Rough figures, taken from calculations and perturbed at random.

For an O monovacancy adjacent to In at the Sn position in cassiterite (O2Sn) (remark: at or just beyond a band edge in HSE06), approximate r2SCAN gives the (1+/1-) charge transition level above the VBM as 1.97 eV.
Method: approximate HSE06 with spin–orbit coupling; property: conduction band offset E_c(Ge) − E_c(Si0.59375Ge0.40625); structure: the junction between SiGe (Ge content 40.625%) and Ge, strained to Ge (110); value: 0.2 eV.
Turning to V_Ta-mediated W_Ta diffusion in WC-type NTa, the approximate r2SCAN upper limit on E_mig for 3D diffusion amounts to 4.7 eV.
The value we adopt for the approximate r2SCAN migration barrier in all three dimensions of V_Ga-mediated Zr_Ga diffusion in GaN (q=-2) is about 2.7 eV.
If you need the segregation energy from bulk GaAs for Te replacing As at the interface between Al0.5Ga0.5As and the GaAs(001) substrate (0.78×10¹⁴ atoms/cm²), approximate r2SCAN gives about 0.03 eV.
Modelling Si on N's site next to interstitial H in β-Si3N4 (P63/m) with approximate HSE06, one finds that the (0/2-) charge transition level below the CBM is about 1.4 eV.
The approximate r2SCAN lowest site segregation energy ΔE_seg for nickel containing dissolved indium at 550 kelvin is about -1.05 eV.
For the interface between a-Hf0.9Sr0.1O1.9 and ML MoS2 (remark: a learned potential made the glass; this method failed its lab check), we find the approximate r²SCAN with hybrid band edges valence band offset (barrier for holes) to be 1.42 eV.
For a system consisting of the NdB6(111)/TlInSe2(110) interface (remark: this method failed a lab check: a barrier's change between two metals on one substrate; 4f levels left out), the approximate r²SCAN+rVV10 with HSE06 band edges Schottky barrier Φ_p is about 0.52 eV.
